Ca3Co2O12Te2 in #8 by ML-r2SCAN+U => effective mass of holes 4.4 m_e
GaNi14Rh in #38 by ML-r²SCAN => K_0 211 GPa
(001) Cu5Ir4 surface in #139 by ML-r²SCAN => surface energy σ 1.75 J m⁻²
BeMg2S3 in #229 by ML-r²SCAN => high-frequency relative permittivity 5.10
Ca3Al2Si2 in Immm by ML-r²SCAN => electron-phonon resistivity at 300 K 44.9 μΩ-cm
Cu3Au(111) on YPO4(100) (zircon structure) by ML-r2SCAN+rVV10 (remark: this method failed a lab check) => work of separation W_sep 0.71 J m⁻²
S2(SeO3)3·6H2O in #190 by ML-r2SCAN+rVV10 => effective mass of electrons 5.1 m_e
GaHfN2 in P4/mmm, neutral Hf vacancy, Hf-rich by ML-r²SCAN => E_f 2.02 eV
C2Ca2CrN2Zr in #194, neutral N vacancy, N-rich by ML-r²SCAN => E_f 2.88 eV
Fe2GeO5 in #9, Fe diffusing interstitially, ion charge: 2, path: the easiest by ML-HSE06 on a learned potential's paths => activation barrier for hopping 1.28 eV
Au4Li3Pd in #123 by ML-r²SCAN => formation energy per atom -0.45 eV per atom
P63/mmc MnAs(10-10) on Pna21 MgGeN2(100) by ML-r2SCAN+rVV10 (remark: this method failed a lab check) => work of separation W_sep 1.42 J m⁻²
Ge16Se55S29 glass by an ML model of a learned potential => density 3.40 g/cm^3
stack of two VRuTe4 monolayers by ML-r2SCAN+rVV10 (remark: this method failed a lab check) => ideal work of separation 0.383 J m⁻²
Zr(0001)/VB(101) by ML-r2SCAN+rVV10 (remark: this method failed a lab check) => work of separation W_sep 4.45 J m⁻²
amorphous Si0.8P0.2O1.8N0.2 on GaN by ML-r2SCAN with hybrid band edges (remark: a learned potential made the glass; this method failed a lab check) => CBO (Si0.8P0.2O1.8N0.2 − GaN) 3.95 eV
InMgPt4 in #62 by ML-r²SCAN => Drude plasma energy ħΩ_p 3.86 eV
(010) CrGeSe surface in #29, from the bulk band edges by ML-r²SCAN => valence band maximum below the vacuum level 5.14 eV
Cu3Pt/a-SiO2 stack by ML-r²SCAN (remark: a learned potential made the glass) => unrelaxed W_ad 0.54 J m⁻²
CGaMn2Y in #63 by ML-HSE06 => estimated band gap 0.00 eV
Hf27Sb51S22 glass by ML-r2SCAN+rVV10 (remark: a learned potential made the glass) => density 7.69 g/cm^3
NaNp2Rb3Te6 in #12 by ML-r2SCAN+rVV10 => formation energy per atom -1.26 eV per atom
P4/mbm Nb3B2(100)/Pbca HfO2(001) junction by ML-r2SCAN+rVV10 (remark: this method failed a lab check) => work of separation W_sep 2.61 J m⁻²
Al2GaCoBi2Rh2O12 in Cm by ML-r²SCAN => formation energy per atom -1.78 eV per atom
In0.75Ga0.25As0.4375P0.5625/AlP on InP(001) by ML-HSE06 + spin-orbit coupling (remark: this method failed a lab check) => CBO (AlP − In0.75Ga0.25As0.4375P0.5625) 0.12 eV
Zn0.125Cd0.875Se/In0.4375Al0.5625As0.5P0.5 heterojunction, strained to InP (001) by ML-HSE06 + spin-orbit coupling (remark: this method failed a lab check) => VBO (Zn0.125Cd0.875Se − In0.4375Al0.5625As0.5P0.5) -0.38 eV
W in Im-3m, dilute Cu solute by ML-r²SCAN => solution energy referenced to the solute's elemental chemical potential 1.63 eV
CoRh/a-HfSiO4 stack by ML-r²SCAN (remark: a learned potential made the glass; this method failed a lab check) => EWF 4.86 eV
Be2C2Si in #186 by ML-r²SCAN => formation energy per atom -0.08 eV per atom
Ruddlesden–Popper NaNdO4Ti in #129 by ML-r²SCAN => formation energy per atom -3.21 eV per atom
Ba4Sn3O10 in I4/mmm, Si on Sn's site, in the growth that favours it most by ML-r2SCAN with HSE06 band edges (remark: further charges may be stable) => midgap formation energy 1.81 eV
GaPd8V2 in #2 by ML-r²SCAN => Drude plasma energy ħΩ_p 2.30 eV